Output of a DFT surrogate for known or invented materials (not simulated directly).

monoclinic PtPo7O16 (C2) by ML-r²SCAN -> shear modulus μ 50 GPa
cubic PdNi2Zn3Y3Ba (F-43m) by ML-r²SCAN -> shear modulus μ 22.3 GPa
monoclinic lithium ruthenium niobium oxide (Li2RuNbO6) (Pc) by ML-r²SCAN -> shear modulus μ 83 GPa
orthorhombic lead oxide (Pb5O4) (Pbcm) by ML-PBEsol -> shear modulus μ 12.0 GPa
NaAg3Hg2O4 (Pm) by ML-r²SCAN -> shear modulus μ 10.9 GPa
monoclinic RhBiAlLaCaO5 (P21/m) by ML-r²SCAN -> shear modulus μ 60 GPa
tetragonal NH4AgMoS4 (I-4) by ML-r2SCAN+rVV10 -> shear modulus μ 9.8 GPa
monoclinic silver zirconium molybdenum oxide (Ag2ZrMo3O12) (C2/c) by ML-r²SCAN -> shear modulus μ 26.0 GPa
orthorhombic Eu3LiSiO4Cl3 (Pmna) by ML-r²SCAN -> shear modulus μ 26.8 GPa
monoclinic barium bismuth vanadium oxide (Ba3BiV2O9) (C2/c) by ML-r²SCAN -> shear modulus μ 31.7 GPa
tetragonal copper aluminum germanide (CuAlGe) (P4/nmm) by ML-r²SCAN -> shear modulus μ 32.9 GPa
MgSr7 (Fm-3m) by ML-r²SCAN -> shear modulus μ 6.8 GPa